Within ML-r2SCAN+rVV10, ClI₃In₄Sb₈Te₁₆ (C2/c, monoclinic) is found to have an average electron effective mass of 0.3 m_0.
Within ML-r²SCAN, Zr2Fe3B3 (P-3m1) is found to have an estimated Eg of 0.0 eV.
Within ML-r²SCAN, PtS₃Se₂Y₆(201̄) surface (C2/m, monoclinic) is found to have a vacuum work function of 3.0 eV.
a-Zr₈₄H₁₆ (at.%, density 2.391 g/cm³) was studied in ML-r2SCAN+rVV10 (remark: a learned potential made the glass), where its formation energy E_f equals 0.0 eV/atom.